Machine-learning estimates for materials that may not exist (not calculations)

* Au4CsMg2 in P4/mmm: ML-DFT-r2SCAN formation energy -0.38 eV per atom
* As4Fr6O19Ti2Y4 in P-3m1: ML-DFT-r2SCAN formation energy -2.57 eV per atom